BCaCoN (100) surface (No. 129) by ML-r2SCAN → surface energy 1.45 J/m²
In(101)/single-layer MoTe$_2$ by ML-r²SCAN+rVV10 with HSE06 band edges (remark: this method failed a lab check) → electron barrier 0.36 eV
amorphous N89Sr11 oxynitride with 52% N by ML-r²SCAN+rVV10 (remark: a learned potential made the glass) → density 3.32 g/cm³
a-Sb$_{10}$Te$_{17}$Al$_7$Se$_{66}$ by ML-HSE06 (remark: a learned potential made the glass) → estimated gap without tail states 1.57 eV
MgMoO3 (P-1) by ML-r²SCAN+U → hole mass 4.5 m_e
TiNi on AlGaSb2(001) by ML-r²SCAN with HSE06 band edges (remark: this method failed a lab check) → electron barrier 0.41 eV
amorphous 75Nb$_2$O$_5$-18Ga$_2$O$_3$-7Ta$_2$O$_5$ (mol%) by ML-r²SCAN+rVV10 (remark: a learned potential made the glass) → formation energy -2.73 eV/atom
film of GaYO$_3$ on InP by ML-r²SCAN with hybrid band edges (remark: a learned potential made the glass; this method failed a lab check) → electron barrier 1.65 eV
crystalline MoTaC$_2$ deposited on Al$_2$O$_3$ by ML-r2SCAN (remark: a learned potential made the glass) → unrelaxed work of separation 1.16 J/m²
wolfram (W), isolated Ti solute atom by ML-r2SCAN → heat of solution from its element -0.75 eV
La$_2$O$_4$Sr (No. 227), Sc atom occupying a La lattice site (Sc$_{La}$) by ML-r²SCAN with HSE06 band edges (remark: further charges may be stable) → transition level above valence band (0/-1) 5.15 eV
CaGe$_4$In$_3$ (01-11) surface (No. 156) by ML-r2SCAN → work function 4.09 eV
Mg$_2$PS$_2$Y (No. 36) by ML-r²SCAN+rVV10 → bulk modulus 67 GPa
amorphous 66.1In$_2$O$_3$-12.5Al$_2$O$_3$-21.4SiO$_2$ (mol%) by ML-r²SCAN+rVV10 (remark: a learned potential made the glass) → density 5.92 g/cm³
CNb$_2$Sb (No. 194), niobium–antimony anti-site defect pair, charge: 0 by ML-r2SCAN → energy to exchange two nearby atoms 4.99 eV
InAs/InAlAs (In content 18.75%) heterojunction, strained to Al$_{0.8125}$Ga$_{0.1875}$Sb (001) by ML-HSE06 + SOC (remark: this method failed a lab check) → electron barrier from the first layer into the second 0.90 eV
Nb$_3$O$_8$Tl (No. 71), niobium–thallium anti-site defect pair, charge: 0 by ML-r2SCAN → energy to exchange two nearby atoms 4.12 eV
In0.125Ga0.875As0.0625P0.9375/In0.25Ga0.75As0.5Sb0.5 on In0.875Al0.125P(110) by ML-HSE06 + SOC (remark: this method failed a lab check) → hole barrier from the first layer into the second -0.74 eV
Na$_2$Al$_2$Si$_3$N$_{10}$·2H$_2$O (No. 43) by ML-r2SCAN → electronic permittivity 2.92
Imma SiB3(110) on Fm-3m KBr(110), fit 2 by ML-r²SCAN+rVV10 with HSE06 band edges → valence offset (film less substrate) 2.66 eV
AgBaF$_3$ (No. 62) by ML-r2SCAN → bulk modulus 57 GPa
BaN$_6$Ti$_4$ (100) surface (No. 12) by ML-r2SCAN → surface energy 0.83 J/m²
ZrMo$_2$/GaN(0001) interface by ML-r²SCAN with HSE06 band edges (remark: this method failed a lab check) → electron barrier 0.80 eV
a-Si$_{0.89}$Ti$_{0.07}$Y$_{0.04}$O$_{1.183}$N$_{0.531}$ by an ML model of a learned potential → density 2.69 g/cm³